Surrogate-model predictions

compound  space group  system  functional  remark  result
cubic BN  -  Ge on B's site next to P on B's site  surrogate HSE06  shallow levels aren't counted  (+1/-1) level measured from the valence band maximum 4.98 eV
Si  -  Pd(i) carrying total charge +1, diamond-cubic  ML-predicted HSE06  -  migration energy 0.29 eV
4H-SiC  -  Al substituting for Si in the first coordination shell of a single Lu atom replacing C  ML-HSE06  shallow levels aren't counted  E(+2/+1) − E_VBM 0.76 eV
InGaZnO4  P2/m  Nb at a site normally held by Ga immediately neighbouring interstitial H, an ordered alloy  ML-predicted HSE06  shallow levels aren't counted  transition level above valence band (+3/+1) 2.93 eV
monoclinic HfO2  -  complex of a single Li interstitial and substitutional Si on the O site at nearest-neighbour separation  estimated HSE06  shallow levels aren't counted  position of the +3/+1 level above the VBM 2.67 eV
α-quartz SiO2  P3221  nearest-neighbour pair of an extra K atom between lattice sites and an extra H atom between lattice sites  surrogate HSE06  -  neutral-state association energy 4.64 eV
wurtzite AlN  -  C on N's site next to interstitial Be  ML-HSE06  -  binding energy with the Fermi level at the conduction band's bottom 0.35 eV
wurtzite GaN  -  complex of Hf substituting for Ga and a Ga vacancy  ML-estimated HSE06  shallow levels aren't counted  -1/-2 ionization level above the VBM 1.83 eV
β-Ga2O3  -  Nb on Ga's site next to interstitial Cu  ML-estimated HSE06  shallow levels aren't counted  position of the +3/+2 level above the VBM 2.42 eV